crystal, space group, system, functional, Em [eV]
Pr4RuHg, #216, "ruthenium hopping between interstitial positions, path: the easiest", ML-r2SCAN on a learned potential's paths, 0.70